Machine-learning estimates, not calculations

## rutile TiO₂ (P4₂/mnm), Mn_Ti–Sn_Ti complex
ML-estimated hybrid DFT (HSE06) results
remark: shallow levels aren't counted
transition level ε(2+/+) measured from the VBM: 0.38 eV

## diamond cubic Si (Fd3̄m), Sb_Si–Crᵢ complex
estimated hybrid DFT (HSE06) results
binding energy (positive means attraction) for (Sb_Si–Crᵢ)²⁺ formed from Sb_Si⁺ + Crᵢ⁺: -0.36 eV

## bixbyite Y₂O₃, P_O–Coᵢ complex
ML-predicted hybrid DFT (HSE06) results
remark: shallow levels aren't counted
transition level ε(+/0) measured from the VBM: 2.88 eV

## zinc blende GaAs, Si_As–Liᵢ complex
estimated hybrid DFT (HSE06) results
binding energy (positive means attraction) for (Si_As–Liᵢ)⁰ formed from Si_As⁻ + Liᵢ⁺: 0.37 eV

## tetragonal ZrO₂ (P4₂/nmc), Alᵢ migration, +1 charge state
surrogate DFT (r2SCAN) results
migration barrier: 1.74 eV

## β-Si₃N₄ (P6₃/m), Snᵢ migration, +1 charge state
ML-predicted hybrid DFT (HSE06) results
migration barrier: 0.11 eV

## polar orthorhombic HfO₂ (Pca2₁), Agᵢ migration, +2 charge state
ML-estimated DFT (r2SCAN) results
migration barrier: 1.83 eV

## zircon-type ZrSiO₄, C_Si–Zn_Si complex
ML-hybrid DFT (HSE06) results
binding energy (positive means attraction) for (C_Si–Zn_Si)⁻ formed from C_Si⁰ + Zn_Si⁻: 0.73 eV

## sinoite (Si₂N₂O), C_N–Li_Si complex
ML-predicted hybrid DFT (HSE06) results
remark: shallow levels aren't counted
transition level ε(2-/3-) measured from the VBM: 3.99 eV

## rhombohedral perovskite LaAlO₃, Ba_Al–Zn_La complex
ML-predicted hybrid DFT (HSE06) results
binding energy (positive means attraction) for neutral defects: 2.12 eV

## ceria (CeO₂) (Fm3̄m), Ti_Ce–Feᵢ complex
ML-predicted hybrid DFT (HSE06) results
remark: shallow levels aren't counted
transition level ε(3+/2+) measured down from the CBM: 1.96 eV

## HfZrO₄ (Pc), Al_Zr–Mn_Zr complex, compositionally ordered alloy
ML-estimated hybrid DFT (HSE06) results
binding energy (positive means attraction) for (Al_Zr–Mn_Zr)⁻ formed from Al_Zr⁻ + Mn_Zr⁰: 0.22 eV